Learned estimates of DFT results for real and hypothetical materials (not calculations):

ML-r²SCAN+rVV10 run on amorphous hafnium germanium oxide (Ge/(Hf+Ge) = 0.04) (remark: a learned potential made the glass) finished: formation energy per atom (E_form) = -3.65 eV per atom
ML-r²SCAN+rVV10 run on non-crystalline 51.5P₂O₅·48.5SiO₂ (remark: a learned potential made the glass) finished: formation energy per atom (E_form) = -2.44 eV per atom
ML-r²SCAN+rVV10 run on amorphous Si45H22N33 at 2.274 g/cm³ (remark: a learned potential made the glass) finished: formation energy per atom (E_form) = -0.54 eV per atom
ML-r²SCAN+rVV10 run on amorphous Ga49Mg34Al17 oxide (remark: a learned potential made the glass) finished: formation energy per atom (E_form) = -2.49 eV per atom
ML-r²SCAN+rVV10 run on amorphous As57B43 oxynitride with 15% N (remark: a learned potential made the glass) finished: formation energy per atom (E_form) = -1.73 eV per atom
ML-r²SCAN+rVV10 run on non-crystalline Mg₃₈Y₄Si₁₃C₄₅ (2.898 g/cm3) (remark: a learned potential made the glass) finished: formation energy per atom (E_form) = 0.10 eV per atom
ML-r²SCAN+rVV10 run on amorphous Si52Mg40W8 oxide (remark: a learned potential made the glass) finished: formation energy per atom (E_form) = -2.89 eV per atom
ML-r²SCAN+rVV10 run on amorphous Na73In14Mg13 oxide (remark: a learned potential made the glass) finished: formation energy per atom (E_form) = -1.86 eV per atom
ML-r²SCAN+rVV10 run on amorphous Hf22Ga8Te70 (remark: a learned potential made the glass) finished: formation energy per atom (E_form) = -0.46 eV per atom
ML-DFT-r2SCAN run on a-Fe₈₄W₂B₁₄ (remark: a learned potential made the glass) finished: formation energy per atom (E_form) = 0.09 eV per atom
ML-r²SCAN+rVV10 run on non-crystalline As₄₂Te₄₄Se₁₄ (remark: a learned potential made the glass) finished: formation energy per atom (E_form) = 0.09 eV per atom
ML-r²SCAN+rVV10 run on amorphous Nb74Ti9Ta10Ga7 oxide (remark: a learned potential made the glass) finished: formation energy per atom (E_form) = -2.85 eV per atom
ML-r²SCAN+rVV10 run on non-crystalline Ta₂₇Sb₆₄Se₉ (remark: a learned potential made the glass) finished: formation energy per atom (E_form) = -0.01 eV per atom
ML-r²SCAN+rVV10 run on non-crystalline Zr₀.₄₅Si₀.₄₁Ti₀.₁₄O₁.₂₆₃N₀.₄₉₁ (remark: a learned potential made the glass) finished: formation energy per atom (E_form) = -2.74 eV per atom
ML-r²SCAN+rVV10 run on amorphous Ta56La29Si15 oxide (remark: a learned potential made the glass) finished: formation energy per atom (E_form) = -3.26 eV per atom
ML-r²SCAN+rVV10 run on amorphous Hf72Zr28 oxynitride with 28% N (remark: a learned potential made the glass) finished: formation energy per atom (E_form) = -3.12 eV per atom